A fitted model's guesses for materials that may not exist

Mg-Nb-Ga-Pd compound Mg₁₁Nb₃Ga₃Pd in No. 137 / ML-DFT (r2SCAN) / bulk over shear modulus: 1.59
CdZn2Cl2Br2 in P42/m / ML-r2SCAN+SOC / r2SCAN gap with the coupling: 3.08 eV